Surrogate-model predictions

We ran ML-predicted HSE06 on Pt replacing a Si atom beside substitutional Ag on the Si sublattice in diamond cubic Si and found that its pair binding energy (Ag_Si(0) + Pt_Si(0) → Ag_Si–Pt_Si(0)) is 1.54 eV. We ran ML-estimated HSE06 on Sb on Sn's site next to interstitial Cl in α-SnO (space group P4/nmm) and found that its binding energy for all-neutral constituents is 0.79 eV. When the nearest-neighbour pair of a single O vacancy and the Sb_In substitutional defect in bixbyite In2O3 (space group Ia-3) is calculated with estimated HSE06 (remark: shallow levels aren't counted), the ε(+4/+3) − E_V is 1.74 eV. When a single Cr interstitial next to interstitial Ni in hexagonal La2O3 is calculated with surrogate HSE06 (remark: shallow levels aren't counted), the depth of the +6/+5 level below the CBM is 4.29 eV. We ran ML-predicted HSE06 on a vacancy on the N site paired with a vacancy on the O site in Si2N2O (space group Cmc21) and found that its energy released by the reaction v_N(-1) + v_O(0) → v_N–v_O(-1) is 0.83 eV. When a complex of I substituting for P and an extra, interstitial Fe atom in zinc-blende InP (space group F-43m) is calculated with estimated HSE06, the binding energy (positive if they attract) (I_P(+2) + Fe_i(+1) → I_P–Fe_i(+3)) is -0.67 eV. We ran ML-HSE06 on a complex of Cl at an interstitial site and a single Zn interstitial at nearest-neighbour separation in B4 ZnO (remark: shallow levels aren't counted) and found that its energy of the +3/+1 transition above the valence band top is 2.2 eV. We ran ML-estimated HSE06 on the Sb_Ga-H_i complex in wurtzite GaN (space group P63mc) (remark: shallow levels aren't counted) and found that its thermodynamic +3/+1 level above the valence band is 1.58 eV.